Machine-learning estimates, not calculations

oP10-CrB4(101)/rhombohedral NdAlO3(01-12) by ML-estimated r²SCAN+rVV10 (remark: this method failed a lab check: work of separation) → work of interfacial separation 1.78 J/m^2
hexagonal MoC(11-20)/tetragonal BaAl2Te4(100) by ML-estimated r²SCAN+rVV10 (remark: this method failed a lab check: work of separation) → work of interfacial separation 1.18 J/m^2